Estimates, from a fitted model

# ML-estimated band gap [eV]; ML-estimated melting point [K]; ML-estimated bulk modulus [gigapascals]
SnLa5Au3S14, 1.9 1382 59
Sr3AsN, 1.2 1689 55
Li3Rb7V3MnO16, 2.0 1017 35.4
LaSn0.1Ti0.9AgO4, 3.2 1547 121
Mg2.64SnTe1.84Si0.16, 1.2 1100 37.1
Na2Gd4Cu4Se9, 1.5 1352 51
Li6Ge4Ga6PdS21, 2.8 1078 36.7
EuV4Zn3O12 (Im-3, #204), 1.2 1730 205
lithium aluminum disulfide (I-42d, #122), 4.8 1543 53
Ge0.2Pb0.8Se0.9S0.1, 0.54 1019 39.5
CsPbI0.6Br2.4, 2.3 800 14.1
Cs0.2Tl1.8HgSiTe4, 0.8 828 21.4
NaTlS2, 2.1 858 28.2
Ba6Bi4B14O33, 3.5 1282 51
Zr0.9Hf0.1SeS (P-3m1, #164), 1.3 1536 36.6
RbEuIn4PSe10, 1.8 1079 28.1
CsHg4Cl6, 3.4 586 17.8
Mg0.05Ni0.95Sb2O6, 2.8 1767 193
CdSe3I, 2.0 779 25.2
Si0.61Sn0.39, 0.8 1029 72
Y0.8O0.2N, 1.8 2083 157
CsGa0.7Al0.3S2, 3.8 1180 22.3
Ga1.88Sb0.12Te0.3, 0.8 672 48.5
Si3N3.8C0.2, 5.3 2242 249